Machine-learning estimates, not calculations

We ran ML-estimated HSE06 on C on O's site next to interstitial K in cuprite Cu2O and found that its stabilization energy of the pair in C_O(-1) + K_i(+1) → C_O–K_i(0) is 0.86 eV.
We ran estimated HSE06 on Ca occupying one Hf site in the first coordination shell of Br on the O sublattice in monoclinic HfO2 and found that its binding energy when E_F lies at the conduction band's bottom is 0.43 eV.
We ran surrogate HSE06 on the Ca-on-Hf substitution directly beside the Li_Hf substitutional defect in HfZrO4 (Pc) (an ordered alloy) and found that its binding energy (positive if they attract) (Ca_Hf(-2) + Li_Hf(0) → Ca_Hf–Li_Hf(-2)) is 0.93 eV.
When Cu on Ga's site next to interstitial Ni in zinc-blende GaAs is calculated with ML-estimated HSE06, the neutral-state association energy is 1.25 eV.